Estimates, from a fitted model

For each compound: ML-estimated enthalpy of formation ΔH_f [eV/atom]; ML-estimated volume per atom [Å³ per atom]
Pu31Pd20: -0.60 23.7
UCdH<sub>6</sub>SO<sub>10</sub>: -1.63 11.17
Zr0.9U0.1H1.96: -0.56 9.52
UNiO<sub>4</sub>: -2.61 12.05
PaI<sub>5</sub>: -1.01 43.4
Na6UO6: -2.33 14.05
Fe1 S4 U1: -1.12 20.2
U<sub>3</sub>TiGeSbAs<sub>3</sub>: -0.90 21.8